README: all listed values are machine-learned estimates of what the stated method would give and should not be cited as calculations or measurements. Some random noise has been added.

In the case of Hf-ended orthorhombic perovskite-type SrHfO3(101) coated with NiAl(110), with 1.4e15 C atoms per square centimetre at the boundary (remark: not checked against measurements), the film-substrate work of separation (including relaxation, with the impurity remaining on the surface where it is more stable) from ML-r2SCAN is 0.05 J/m².
For the Ru_La substitutional defect in the first coordination shell of the Cl_O substitutional defect in LaAlO3 (R-3c), the association energy (energy released on pairing, with all species neutral) expected from ML-HSE06 is about 2.67 eV.
Turning to the defect in Ge (Fd-3m) made by adding a single Co interstitial to a vacancy with three S on neighbouring lattice sites, the ML-HSE06 neutral-interstitial binding energy amounts to about 1.9 eV.
Result for substitutional Bi on the Ge site and vanadium at an interstitial site in adjacent positions in the germanium lattice, ML-HSE06 level, binding energy (energy released when two neutral defects form a neutral pair): 0.0 eV.
The segregation energy (best interface site versus semiconductor bulk, negative values favour pile-up) for Mg occupying one Si site at the Mo2C/SiGe(001) interface (remark: an idealized interface), according to ML-r2SCAN, is -2.3 eV.
Checked the ML-HSE06 total binding energy (energy released on assembling the neutral cluster from isolated neutral defects) for a vacancy decorated with one As and two B on adjacent substitutional sites in silicon and got 3.09 eV.
Here the energy of segregation (dopant at the optimal interface site minus dopant in the semiconductor) for interstitial Ti at an interface site in the WSi2/Ge(001) stack (remark: an idealized interface) is given by ML-r2SCAN as about -3.16 eV.
For the Ti interstitial with substitutional La on the Al site as its nearest neighbour in AlAs (F-43m), ML-HSE06 gives the pairing energy (isolated neutral defects minus neutral pair, positive if bound) as 0.7 eV.
Applied to an extra Mn atom between lattice sites and the Bi-on-O substitution on neighbouring sites in Sc2O3, ML-HSE06 gives the pair binding energy (energy of the isolated neutral defects minus that of the neutral pair) as 2.69 eV.
Note on Pt(111) on rock salt-type MgO(110) with 1.1e15 Cl atoms per square centimetre between them (remark: this method failed a lab check: a work of adhesion's change between two substrates): separation energy per unit area (after relaxation, impurity kept on the side that minimizes the energy) with ML-r2SCAN+rVV10 is 1.0 J/m².
Going by ML-r2SCAN, the interface segregation energy (referenced to the dopant inside the semiconductor, negative if the best interface site attracts it) for the Zn interstitial in the interfacial region of Cd (hcp)/Si(001) (remark: an idealized interface) should be -1.9 eV.
The predicted segregation energy (dopant energy at the best interface site minus that inside the semiconductor) for interstitial Pt at the Ge(001) face beneath a layer of LaRh3 (remark: an idealized interface), using ML-r2SCAN, is -3.1 eV.
